{"compound": "Pb2BiVO6", "space_group": "Cmc2_1, orthorhombic", "method": "ML-r2SCAN+U", "bulk modulus [GPa]": 40.2}